Approximate values from a learned model (not first-principles results)

Compound & Symmetry & Theory & Result \\
\hline
P-3m1 HfS2(0001) on Fm-3m KF(100) & - & ML-r2SCAN+rVV10 & interface dipole 0.3 eV \\
monoclinic MnReTaO$_{6}$ & Pc, no. 7 & ML-r2SCAN+U & Curie Weiss temperature -162 K \\